Neural-network predictions for real and hypothetical materials (not first-principles results).

Within ML-DFT (r2SCAN), amorphous B81W19 (remark: a learned potential made the glass) is found to have a dens. of 9.0 g/cm^3.

K2TiTeO5 [Cmcm] was studied in ML-hybrid DFT (HSE06), where its formation enthalpy equals -2.0 eV/atom.

Within ML-r2SCAN+rVV10, SmNbGe [P4/nmm, No. 129] is found to have a modulus of elasticity in shear of 49 GPa.

Within ML-r2SCAN+rVV10 with HSE06 band edges, a film of Co(0001) on Sr-terminated SrHfO3(101) is found to have a ΦBn of 2.3 eV.